Calculated results with some random noise added

Q: What does approximate HSE06 give for W on Hf's site next to a vacancy of Hf in monoclinic HfO2 (remark: W_Hf–v_Hf can rearrange into a lower defect; v_Hf(-4) may not be converged)?
A: The association energy for W_Hf(+2) + v_Hf(-4) → W_Hf–v_Hf(-2) is 2.6 eV.

Q: What does approximate HSE06 give for the Zn vacancy beside a vacancy on the S site in zinc-blende ZnS in F-43m?
A: The complex binding energy, v_S(+2) + v_Zn(-2) → v_S–v_Zn(0) is 2.2 eV.